A fitted model's guesses for materials that may not exist

NiCd2O3 (space group R-3m), interstitial O
functional: ML-r²SCAN with HSE06 band edges
remark: further charges may be stable
E(0/+1) - E_VBM: 0.72 eV

Ge4Se9 (space group Pca21), As-on-Se substitution
functional: ML-HSE
remark: further charges may be stable
E(0/+1) - E_VBM: 0.77 eV

CsAg5Te3 (space group P42/mnm), Sr-on-Ag substitution
functional: ML-HSE
remark: further charges may be stable
E(0/+1) - E_VBM: 0.49 eV

La2O2S (lanthanum oxysulphide) (space group I4/mmm), S on the O site
functional: ML-r²SCAN with HSE06 band edges
remark: further charges may be stable
E(0/+1) - E_VBM: 0.56 eV

Rb2NpPuS4 (space group P2/m), Np on the Rb site
functional: ML-HSE
remark: further charges may be stable
E(0/+1) - E_VBM: 1.39 eV

RhAsTe (space group P213), native As interstitial
functional: ML-HSE
remark: further charges may be stable
E(0/+1) - E_VBM: 0.70 eV

CuPtWO6 (space group Pc), native W interstitial
functional: ML-HSE
remark: further charges may be stable
E(0/+1) - E_VBM: 2.01 eV

K3OI (space group Pm-3m), Ba on K's site
functional: ML-r²SCAN+rVV10 with HSE06 band edges
remark: further charges may be stable
E(0/+1) - E_VBM: 2.18 eV

Mg2SSe (space group Cm), Cl on S's site
functional: ML-r²SCAN+rVV10 with HSE06 band edges
remark: further charges may be stable
E(0/+1) - E_VBM: 3.74 eV

Li3FeN2 (lithium nitridoferrate(III)) (space group I-42d), Ni-on-Li substitution
functional: ML-HSE
remark: further charges may be stable
E(0/+1) - E_VBM: 1.56 eV

BaAg3GaSe4 (space group C2/m), U-on-Ba substitution
functional: ML-r²SCAN+rVV10 with HSE06 band edges
remark: further charges may be stable
E(0/+1) - E_VBM: 0.59 eV

SrGa2O4 (strontium gallate) (space group P4122), N-on-O substitution
functional: ML-HSE
remark: further charges may be stable
E(0/+1) - E_VBM: 1.47 eV

YScSe3 (space group C2/m), Al-on-Sc substitution
functional: ML-HSE
remark: further charges may be stable
E(0/+1) - E_VBM: 0.01 eV

GaVO4 (space group P2/c), V on Ga's site
functional: ML-HSE
remark: further charges may be stable
E(0/+1) - E_VBM: 2.14 eV

defect chalcopyrite zinc aluminum telluride, Cr-on-Al substitution
functional: ML-DD-RSH-CAM
remark: further charges may be stable
E(0/+1) - E_VBM: 0.14 eV

AgTiSbO5 (space group C2/c), N-on-O substitution
functional: ML-DD-RSH-CAM
remark: further charges may be stable
E(0/+1) - E_VBM: 0.97 eV

BiRhSe (space group P213), I on Se's site
functional: ML-DD-RSH-CAM
remark: further charges may be stable
E(0/+1) - E_VBM: 0.61 eV

orthorhombic magnesium tin nitride, H interstitial
functional: ML-DD-RSH-CAM
remark: further charges may be stable
E(0/+1) - E_VBM: 2.74 eV

TlAgZrF6 (space group P312), F on the Tl site
functional: ML-HSE
remark: further charges may be stable
E(0/+1) - E_VBM: 0.70 eV

MgBe7O8 (space group Cm), N-on-O substitution
functional: ML-r²SCAN with HSE06 band edges
remark: further charges may be stable
E(0/+1) - E_VBM: 1.11 eV

V2O5 (divanadium pentoxide) (space group C2/m), H interstitial
functional: ML-r²SCAN+rVV10 with HSE06 band edges
remark: further charges may be stable
E(0/+1) - E_VBM: 2.55 eV

Sm2Ti2O5Se2 (space group I4/mmm), Zr-on-Sm substitution
functional: ML-r²SCAN with HSE06 band edges
remark: further charges may be stable; 4f levels left out
E(0/+1) - E_VBM: 1.52 eV

SrGeTeO6 (space group P-6c2), O vacancy
functional: ML-DD-RSH-CAM
remark: further charges may be stable
E(0/+1) - E_VBM: 3.83 eV

Ba3HoRu2O9 (space group P63/mmc), Ru on the Ho site
functional: ML-DD-RSH-CAM
remark: further charges may be stable; 4f levels left out
E(0/+1) - E_VBM: 1.26 eV

GaAl2Sb3 (space group Cc), Sb on Al's site
functional: ML-r²SCAN with HSE06 band edges
remark: further charges may be stable
E(0/+1) - E_VBM: 0.92 eV

ZnGaON (space group Pca21), S-on-N substitution
functional: ML-DD-RSH-CAM
remark: further charges may be stable
E(0/+1) - E_VBM: 3.42 eV

Mg4CaO5 (space group C2/m), Y-on-Ca substitution
functional: ML-DD-RSH-CAM
remark: further charges may be stable
E(0/+1) - E_VBM: 7.43 eV

AgSb(PO4)2 (space group P-3), O vacancy
functional: ML-HSE
remark: further charges may be stable
E(0/+1) - E_VBM: 1.36 eV

SrAuSnF7 (space group Pmmm), F vacancy
functional: ML-DD-RSH-CAM
remark: further charges may be stable
E(0/+1) - E_VBM: 3.77 eV

K2AuP (space group Cmcm), Ba-on-Au substitution
functional: ML-r²SCAN+rVV10 with HSE06 band edges
remark: further charges may be stable
E(0/+1) - E_VBM: 1.39 eV

C3H4BN2Cl3 (space group P-1), Rb-on-Cl substitution
functional: ML-r²SCAN+rVV10 with HSE06 band edges
remark: further charges may be stable
E(0/+1) - E_VBM: 2.58 eV

Ca2TiO4 (space group Pnma), F-on-O substitution
functional: ML-r²SCAN with HSE06 band edges
remark: further charges may be stable
E(0/+1) - E_VBM: 4.44 eV